Machine-learning estimates, not calculations

diamond cubic silicon, Ag_Si-N_i pair; ML-predicted HSE06 hybrid DFT (remark: shallow levels aren't counted); transition level above valence band (+1/0) 0.21 eV
sphalerite zinc selenide, Mo_Zn-P_Zn pair; estimated HSE06 hybrid DFT; binding energy (positive if they attract) (Mo_Zn(0) + P_Zn(0) → Mo_Zn–P_Zn(0)) 0.47 eV